Estimates, from a fitted model

For each compound: ML-estimated band gap [eV]; ML-estimated electronic dielectric constant; ML-estimated static dielectric constant ε(0); ML-estimated formation enthalpy [eV/atom]
AgCd₂Co₂CrS₆: 1.2, 7.7, 12.6, -0.60
BaCdP₂S₇: 3.2, 4.9, 9.8, -0.9
Tl₂Si₂S₅: 2.8, 5.2, 14.2, -0.73
Ag₃SBr₀.₄I₀.₆ (Pm3̄m): 1.0, 6.3, 15.5, -0.21
Li₀.₈K₀.₂Ta₃Bi₄O₁₂: 3.6, 5.6, 85, -2.2
Cs₂MgGa₁₀Hg₉Te₂₆: 1.2, 9, 14.0, -0.42
Al0.51Sn0.49O2: 4.6, 3.5, 11.1, -2.5
LiCoVO₄: 2.1, 4.3, 10.8, -2.2